Estimates, from a fitted model

For each compound: ML-estimated lattice constant c [Å]; ML-estimated thermal conductivity [W/mK]; ML-estimated Debye characteristic temperature [K]; ML-estimated Youngs modulus [GPa]
BaAgSF (P4/nmm) | 8.94 1.3 254 71
TbRh2P2 (I4/mmm) | 9.36 20 358 207
Ta2CN (P63/mmc) | 9.02 45 511 470
BaCo0.94Ni1.06As2 (I4/mmm) | 11.88 13 261 91
SrKP (P-62m) | 5.98 1.6 262 43.7
LiBi4Au (I4/mcm) | 8.48 11 122 34.5
Dy9Sb5N5 (P4/n) | 7.74 6.1 253 109
YMnCo4 (P6/mmm) | 4.813 13 352 143